ML estimates for known or invented materials:

ML-r2SCAN, against HSE06's band edges run on Bi14Mo5O36 (space group C2), interstitial Al (Al_{i}) finished: trap depth of the deepest defect level, relative to the nearest band edge = 1.18 eV
ML-r2SCAN, against HSE06's band edges run on RbTeO3F (space group P-6), Rb-site vacancy (VRb) finished: trap depth of the deepest defect level, relative to the nearest band edge = 1.68 eV